A fitted model's guesses for real and hypothetical materials (not first-principles results)

In4Pt2LaSr [No. 38] by ML-r2SCAN → Drude plasma frequency 3.68 eV
CaB2C2 [P4/mbm] by ML-r2SCAN → bulk resistivity at room temperature 34.6 μΩ·cm
ZrNCl monolayer supported on IrTe2 by ML-r2SCAN+rVV10 → Wad (unrelaxed) 0.22 J/m²
(114) Ca3Si4 surface [No. 63] by ML-r2SCAN+rVV10 → surface energy per unit area 0.90 J/m²
amorphous silicon-antimony-selenium (25 at.% Si, 20 at.% Sb and 55 at.% Se) by ML-r2SCAN+rVV10 (remark: a learned potential made the glass) → tensile modulus 16.5 GPa
Mg3Ti/a-ZrO2 interface, interfacial oxygen 7 nm⁻² by ML-r2SCAN (remark: a learned potential made the glass) → W_sep (unrelaxed) 3.34 J/m²
MgSe(100)/hexagonal CdS(10-10) interface by ML-r2SCAN+rVV10 (remark: this method failed a lab check) → work of separation per unit area 0.47 J/m²
Ac2Si2O7 [Pnma], Ac on Si's site, in the growth that favours it most by ML-r2SCAN with HSE06 band edges (remark: further charges may be stable) → formation energy with the Fermi level at midgap 2.55 eV
WC on ZnSe(001) by ML-r2SCAN → specific interface energy γi 2.60 J/m²
HfNi2Ga on top of Ga2AsSb(110) by ML-r2SCAN with HSE06 band edges (remark: this method failed a lab check) → ΦBn 0.00 eV
BiV3Ga4O12 [No. 1] by ML-r2SCAN+U → compression modulus 190 GPa
Mg2Al2Se5 in bilayer form by ML-r2SCAN+rVV10 (remark: this method failed a lab check) → separation energy per unit area 0.239 J/m²
LaCsO2 [No. 166], neutral cesium vacancy defect (Vac_Cs), cesium-rich environment by ML-r2SCAN → E_f 3.26 eV
(0001) Rh4CuCr2O14 surface [No. 162] by ML-r2SCAN → work function 6.84 eV
MgS3O10 [P21/c] by ML-DD-r2SCANH → predicted energy gap 10.51 eV
(112) Ga7PdLa2 surface [No. 115] by an ML model of the study of adsorption in HSE06+D4 (starting from r2SCAN+rVV10's structures) → E_ads of CO (HSE06+D4) -0.88 eV